* monoclinic LiSnO₅As (space group C2/c, No. 15), pair of As_Sn and Sn_As antisite defects, charge: 0: ML-DFT (r2SCAN) swap energy ΔE_swap for two nearby atoms 1.9 eV
* monoclinic Pt₂Cu₂Be₂Na (space group C2/m, No. 12), pair of Cu_Be and Be_Cu antisite defects, charge: 0: ML-DFT (r2SCAN) swap energy ΔE_swap for two nearby atoms 0.2 eV
* CrMnP2 (space group Pmc21), Cr and P on each other's sites, charge: 0: ML-DFT (r2SCAN) swap energy ΔE_swap for two nearby atoms 3.4 eV
* tetragonal ordered Mg₀.₅Zn₀.₅Te (space group I-42d, No. 122), pair of Mg_Zn and Zn_Mg antisite defects, charge: 0: ML-r2SCAN+rVV10 swap energy ΔE_swap for two nearby atoms 0.0 eV
* cubic Y₃SiN (space group Pm-3m, No. 221), pair of Si_Y and Y_Si antisite defects, charge: 0: ML-DFT (r2SCAN) swap energy ΔE_swap for two nearby atoms 5.2 eV
* tetragonal CuW₄Ta₅ (space group P4/mmm, No. 123), pair of Cu_Ta and Ta_Cu antisite defects, charge: 0: ML-DFT (r2SCAN) swap energy ΔE_swap for two nearby atoms 1.0 eV
* cubic GaTb₁₆P₁₅ (space group Im-3m, No. 229), pair of P_Tb and Tb_P antisite defects, charge: 0: ML-r2SCAN+rVV10 swap energy ΔE_swap for two nearby atoms 7.9 eV
* trigonal SrLi₈Ca₃Sb₂Pb₆ (space group P-3m1, No. 164), pair of Pb_Li and Li_Pb antisite defects, charge: 0: ML-DFT (r2SCAN) swap energy ΔE_swap for two nearby atoms 1.5 eV